At the ML-DFT-r2SCAN level, melt-quenched amorphous 62SiO$_2$–21HfO$_2$–17TiO$_2$ (mol%) (remark: a learned potential made the glass) shows a static dielectric constant of 7.27.
According to ML-DFT-r2SCAN, melt-quenched amorphous Si$_{0.69}$In$_{0.31}$O$_{0.365}$N$_{0.987}$ (remark: a learned potential made the glass) has a static dielectric constant of 11.4.
At the ML-DFT-r2SCAN level, melt-quenched amorphous 75.9SiO$_2$–21.5SrO–2.6Na$_2$O (mol%) (remark: a learned potential made the glass) shows a static dielectric constant of 6.20.
At the ML-DFT-r2SCAN level, melt-quenched amorphous As$_{54}$Ta$_6$Te$_{40}$ (remark: a learned potential made the glass) shows a static dielectric constant of 23.0.
At the ML-DFT-r2SCAN level, amorphous Fe44La32Na24 oxide (remark: a learned potential made the glass) shows a static dielectric constant of 16.4.
At the ML-DFT-r2SCAN level, amorphous Sb57Ge27Ta16 oxide (remark: a learned potential made the glass) shows a static dielectric constant of 13.9.
According to ML-DFT-r2SCAN, melt-quenched amorphous 48.7Sc$_2$O$_3$–22.2Al$_2$O$_3$–29.1CaO (mol%) (remark: a learned potential made the glass) has a static dielectric constant of 15.5.
According to ML-DFT-r2SCAN, melt-quenched amorphous Al$_{59}$Ga$_{31}$H$_6$Mg$_4$ (mass density 2.048 g cm⁻³) (remark: a learned potential made the glass) has a static dielectric constant of 15.7.
At the ML-DFT-r2SCAN level, melt-quenched amorphous 85.1SiO$_2$–8.6K$_2$O–6.3B$_2$O$_3$ (mol%) (remark: a learned potential made the glass) shows a static dielectric constant of 4.70.
According to ML-DFT-r2SCAN, amorphous Sn64Ta28Al8 oxide (remark: a learned potential made the glass) has a static dielectric constant of 15.1.
According to ML-DFT-r2SCAN, melt-quenched amorphous 63.3SnO$_2$–13In$_2$O$_3$–23.7ZnO (mol%) (remark: a learned potential made the glass) has a static dielectric constant of 15.1.
At the ML-DFT-r2SCAN level, amorphous Hf72Zr20La8 oxynitride with 9% N (remark: a learned potential made the glass) shows a static dielectric constant of 21.7.
At the ML-DFT-r2SCAN level, melt-quenched amorphous Ge$_{14}$Ga$_6$Te$_{80}$ (remark: a learned potential made the glass) shows a static dielectric constant of 29.0.
According to ML-DFT-r2SCAN, amorphous Al39Si37Hf24 oxide (remark: a learned potential made the glass) has a static dielectric constant of 8.2.
At the ML-DFT-r2SCAN level, amorphous Ta48Ti33Al19 oxide (remark: a learned potential made the glass) shows a static dielectric constant of 18.5.
According to ML-DFT-r2SCAN, melt-quenched amorphous 48.2Al$_2$O$_3$–33.6Y$_2$O$_3$–18.2SiO$_2$ (mol%) (remark: a learned potential made the glass) has a static dielectric constant of 11.6.
At the ML-DFT-r2SCAN level, melt-quenched amorphous 64ZrO$_2$–36SnO$_2$ (mol%) (remark: a learned potential made the glass) shows a static dielectric constant of 19.5.
At the ML-DFT-r2SCAN level, melt-quenched amorphous Al$_{0.69}$La$_{0.31}$O$_{1.265}$N$_{0.156}$ (remark: a learned potential made the glass) shows a static dielectric constant of 14.3.
According to ML-DFT-r2SCAN, melt-quenched amorphous 38Al$_2$O$_3$–45TiO$_2$–17.1La$_2$O$_3$ (mol%) (remark: a learned potential made the glass) has a static dielectric constant of 16.7.
According to ML-DFT-r2SCAN, melt-quenched amorphous Bi$_{41}$H$_{59}$ (mass density 2.048 g cm⁻³) (remark: a learned potential made the glass) has a static dielectric constant of 20.0.
At the ML-DFT-r2SCAN level, melt-quenched amorphous 54WO$_3$–22.7Y$_2$O$_3$–23.3SiO$_2$ (mol%) (remark: a learned potential made the glass) shows a static dielectric constant of 11.2.
According to ML-DFT-r2SCAN, melt-quenched amorphous 67.5SnO$_2$–21.9Al$_2$O$_3$–10.6In$_2$O$_3$ (mol%) (remark: a learned potential made the glass) has a static dielectric constant of 13.2.
At the ML-DFT-r2SCAN level, melt-quenched amorphous 50ZnO–25SiO$_2$–25SnO$_2$ (mol%) (remark: a learned potential made the glass) shows a static dielectric constant of 11.0.
At the ML-DFT-r2SCAN level, amorphous Ga44Sn37S19 oxide (remark: a learned potential made the glass) shows a static dielectric constant of 10.9.
According to ML-DFT-r2SCAN, melt-quenched amorphous H$_{55}$B$_{29}$N$_{11}$C$_5$ (mass density 1.897 g cm⁻³) (remark: a learned potential made the glass) has a static dielectric constant of 5.82.
At the ML-DFT-r2SCAN level, melt-quenched amorphous Si$_{0.61}$Al$_{0.26}$Zr$_{0.13}$O$_{1.138}$N$_{0.488}$ (remark: a learned potential made the glass) shows a static dielectric constant of 8.2.
According to ML-DFT-r2SCAN, melt-quenched amorphous 79Nb$_2$O$_5$–21La$_2$O$_3$ (mol%) (remark: a learned potential made the glass) has a static dielectric constant of 23.2.
According to ML-DFT-r2SCAN, melt-quenched amorphous Al$_{0.4}$Ba$_{0.25}$Mg$_{0.18}$Si$_{0.17}$O$_{0.615}$N$_{0.503}$ (remark: a learned potential made the glass) has a static dielectric constant of 11.7.
According to ML-DFT-r2SCAN, melt-quenched amorphous Ge$_{26}$Se$_{53}$Te$_{21}$ (remark: a learned potential made the glass) has a static dielectric constant of 10.9.
According to ML-DFT-r2SCAN, melt-quenched amorphous 57SiO$_2$–27PbO–16CaO (mol%) (remark: a learned potential made the glass) has a static dielectric constant of 9.4.
At the ML-DFT-r2SCAN level, melt-quenched amorphous 66HfO$_2$–34TiO$_2$ (mol%) (remark: a learned potential made the glass) shows a static dielectric constant of 22.1.
According to ML-DFT-r2SCAN, amorphous Ge22Te37S41 (remark: a learned potential made the glass) has a static dielectric constant of 12.8.